{"compound": "BaTbGe4B4W2", "space_group": "P21/c", "method": "ML-hybrid DFT (HSE06)", "remark": "4f levels left out", "estimated band gap [eV]": 0.00}
{"compound": "tetragonal Na5Nd4Ti4O16F", "space_group": "I-4, No. 82", "system": "neodymium monovacancy", "method": "ML-hybrid DFT (HSE06)", "remark": "further charges may be stable; 4f levels left out", "(0/-1) defect level above the top of the valence band [eV]": 1.14}
{"compound": "amorphous Si77La23 oxide", "method": "ML-hybrid DFT (HSE06)", "remark": "a learned potential made the glass", "estimated bandgap with tail states [eV]": 5.83}
{"compound": "cubic V6NiIr", "space_group": "Pm-3, No. 200", "method": "ML-DFT (r2SCAN)", "formation energy from the elements [eV atom⁻¹]": -0.34}
{"compound": "cubic Ba2AgSb", "space_group": "Fm-3m, No. 225", "system": "neutral silver monovacancy, silver-rich environment", "method": "ML-r2SCAN+rVV10", "formation energy E_f [eV]": -0.01}
{"compound": "rhombohedral Ba7Ga2Nb4O21", "space_group": "R-3m, No. 166", "method": "ML-DFT (r2SCAN)", "intraband plasma frequency [eV]": 0.95}
{"compound": "GeIBr", "space_group": "P3m1", "method": "ML-r2SCAN+rVV10", "electron effective mass m* [m₀]": 0.40}
{"compound": "tetragonal ordered SrTe0.5Se0.5", "space_group": "P4/mmm, No. 123", "method": "ML-hybrid DFT (HSE06)", "estimated band gap [eV]": 2.61}
{"compound": "Si(110) covered by TiIr3, with Zn segregation", "method": "ML-DFT (r2SCAN)", "specific interface energy γ_i [J/m2]": -0.16}
{"compound": "Na4NpMo4O16", "space_group": "I41/a", "system": "(100) surface", "method": "ML-DFT (r2SCAN)", "valence band maximum below the vacuum level [eV]": 5.77}
{"compound": "tetragonal RbBaAc3AlH15", "space_group": "P4/mnc, No. 128", "method": "ML-DFT (r2SCAN)", "effective hole mass [m₀]": 0.89}
{"compound": "Mg19Ti13N32", "space_group": "Pm", "system": "neutral N vacancy, N-rich", "method": "ML-DFT (r2SCAN)", "formation energy E_f [eV]": -0.37}
{"compound": "CoZn/a-SiO2 interface", "method": "ML-DFT (r2SCAN)", "remark": "a learned potential made the glass; this method failed a lab check", "effective work function [eV]": 3.88}
{"compound": "In0.5Al0.3125Ga0.1875As/Ge on Si0.125Ge0.875(110)", "method": "ML-HSE06 with spin–orbit coupling", "remark": "this method failed a lab check", "valence band offset E_v(first layer) − E_v(second layer) [eV]": -0.53}
{"compound": "amorphous Si95B5 oxynitride with 22% N", "method": "ML-r2SCAN+rVV10", "remark": "a learned potential made the glass", "formation energy E_f [eV atom⁻¹]": -2.44}
{"compound": "HgCdTe2(100) [zincblende (110)]/PrNbO4(010) interface", "method": "ML-r2SCAN+rVV10", "remark": "this method failed a lab check", "W_sep [J/m2]": 0.33}